crystal; method; interface energy [J/m²]
O-terminated diamond(110)/NbB2 interface; ML-r2SCAN; -1.73
NbGe2 on GaAs(110); ML-r2SCAN; 1.12
4H-SiC(0001)/V3Sb interface; ML-r2SCAN; 1.88
SiGe(110)/Hf interface; ML-r2SCAN; -0.78
c-BN(110)/TaIr3 interface; ML-r2SCAN; 4.29
AlGaN2(0001)/ErGa2 interface; ML-r2SCAN; 0.88
V3Rh on AlAs(110); ML-r2SCAN; 1.13
Si(100)/YRh interface; ML-r2SCAN; -0.34
Na on α-Ga2O3(11-20); ML-r2SCAN; -2.13
TiZn3 on Si(001), with segregated Te; ML-r2SCAN; 0.74
AlN(0001)/BeAu interface; ML-r2SCAN; 1.21
Sm on Cd2SeTe(001); ML-r2SCAN; -2.89
ZrRh3 on Si(001), with segregated Be; ML-r2SCAN; -0.87
CdTe(110)/Pt5Ga3 interface; ML-r2SCAN; 0.75
Si(110)/LaGa2 interface; ML-r2SCAN; 0.68
ZnS(110)/Ta2Co interface; ML-r2SCAN; 0.83
Mg on ZnO(0001); ML-r2SCAN; -6.92
ZrCr2 on ZnO(10-10); ML-r2SCAN; -1.64
α-Ga2O3(11-20)/TaRh3 interface; ML-r2SCAN; 0.99
BeTe(001)/NbCr2 interface; ML-r2SCAN; 1.20
GaAs(100)/PtAl2 interface; ML-r2SCAN; 1.02
ScB2 on Ge(110); ML-r2SCAN; 1.06
La2Sn5 on BP(110); ML-r2SCAN; 1.09
SiGe(110)/MoNi4 interface; ML-r2SCAN; -0.22
ZnO(0001)/Ca5Si3 interface; ML-r2SCAN; -2.69
YRh2 on BAs(001); ML-r2SCAN; 0.34
WIr on AlGaAs2(110); ML-r2SCAN; 1.22
Cd2SeTe(001)/LaPt2 interface; ML-r2SCAN; -0.20
Mg2Cu on AlN(000-1); ML-r2SCAN; 1.55
CdSe(0001)/PdGa interface; ML-r2SCAN; 0.85
Pd5B2 on diamond(111); ML-r2SCAN; 3.71
ScNiGa2 on Si(001), with segregated P; ML-r2SCAN; 0.64